Machine-learning estimates, not calculations

ZrSiO4 (space group I41/amd), Re migration by the interstitial mechanism, zircon-type, charge +1 by ML-estimated r²SCAN => migration barrier 0.99 eV
AlN (space group P63mc), As migration by the interstitial mechanism, wurtzite, charge +3 by ML-predicted r²SCAN => migration barrier 1.54 eV
Al2O3 (space group R-3c), Sn migration by the interstitial mechanism, corundum, charge +2 by ML-r²SCAN => migration barrier 2.51 eV
tetragonal HfSiO4 (space group I41/amd, #141), Mo interstitial migration, zircon-type, q = +3 by ML-estimated r²SCAN => migration barrier 1.08 eV
GaP (space group F-43m), Ta migration by the interstitial mechanism, zinc-blende, charge +3 by ML-r²SCAN => migration barrier 1.77 eV
cubic In2O3 (space group Ia-3, #206), P interstitial migration, bixbyite, q = +1 by ML-predicted r²SCAN => migration barrier 1.41 eV
ZrO2 (space group P42/nmc), Pt migration by the interstitial mechanism, tetragonal, charge +2 by estimated r²SCAN => migration barrier 2.3 eV
tetragonal TiO2 (space group I41/amd, #141), Ta interstitial migration, anatase, q = +2 by surrogate r²SCAN => migration barrier 1.52 eV
hexagonal GaN (space group P63mc, #186), N-vacancy-assisted migration of N-site Se, wurtzite, q = +2 by estimated HSE06 => migration barrier 4.41 eV
monoclinic HfO2 (space group P21/c, #14), Mn interstitial migration, monoclinic, q = +1 by surrogate r²SCAN => migration barrier 3.04 eV
AlAs (space group F-43m), Se migration by the interstitial mechanism, zinc-blende, charge 0 by ML-estimated HSE06 => migration barrier 1.18 eV
cubic CaF2 (space group Fm-3m, #225), vanadium interstitial migration, fluorite-type, q = +3 by estimated HSE06 => migration barrier 1.88 eV
SiC (space group P63mc), Hf migration by the vacancy mechanism, 4H, on Si's site, paired with a vacancy of Si, charge +1 by ML-r²SCAN => migration barrier 5.11 eV
cubic Y2O3 (space group Ia-3, #206), N interstitial migration, bixbyite, q = -1 by estimated r²SCAN => migration barrier 1.55 eV
trigonal GeO2 (space group P3121, #152), B interstitial migration, α-quartz, q = -1 by estimated HSE06 => migration barrier 2.04 eV
cubic ZnTe (space group F-43m, #216), C interstitial migration, zinc-blende, q = +2 by estimated HSE06 => migration barrier 0.86 eV
tetragonal SnO (space group P4/nmm, #129), Hf interstitial migration, tetragonal, q = +4 by estimated HSE06 => migration barrier 1.27 eV
cubic Nb (space group Im-3m, #229), Nb-vacancy-assisted migration of Nb-site Au, bcc by surrogate r²SCAN => migration barrier 1.31 eV
cubic C (space group Fd-3m, #227), Si interstitial migration, diamond-cubic, q = -1 by ML-r²SCAN => migration barrier 3.6 eV
cubic TaC (space group Fm-3m, #225), C-vacancy-assisted migration of C-site Al, rock-salt by estimated r²SCAN => migration barrier 4.42 eV
InP (space group F-43m), Zr migration by the interstitial mechanism, zinc-blende, charge +2 by ML-r²SCAN => migration barrier 1.5 eV
hexagonal TaN (space group P-6m2, #187), N-vacancy-assisted migration of N-site Ti, WC-type by estimated r²SCAN => migration barrier 4.69 eV
Si (space group Fd-3m), W migration by the interstitial mechanism, diamond-cubic, charge +2 by surrogate r²SCAN => migration barrier 1.56 eV
cubic Cu (space group Fm-3m, #225), Cu-vacancy-assisted migration of Cu-site C, fcc by ML-r²SCAN => migration barrier 0.97 eV